Compound, Symmetry, System, Method, Remark, Formation energy at the VBM for charge state 0 [eV]
SrLaAsTe, R3m, "lanthanum on the strontium site, in the growth that favours it most", ML-r²SCAN+rVV10 with HSE06 band edges, further charges may be stable, 0.03